Predictions of a model fitted to DFT for materials that may not exist:

| Crystal | Symmetry | Theory | Result |
|---|---|---|---|
| barium neodymium molybdenum sulfide (Ba2NdMoS6) | C2/m | ML-r2SCAN+U | mean electron mass 0.68 m_e |
| Cu2Sn6H8BrN2Cl | P-1 | ML-r2SCAN and r2SCAN+rVV10 | static permittivity 15.0 |